Properties predicted by machine learning for known or invented materials (not simulated directly):

Within ML-r2SCAN meta-GGA, the (013) face of Ir2Sn (Pnma, no. 62) is found to have a vacuum work function of 4.84 eV.
(CO2)8Cu(PF6)7F6 (Cmmm, no. 65) was studied in ML-HSE06+D3, where its enthalpy of formation equals -2.11 eV per atom.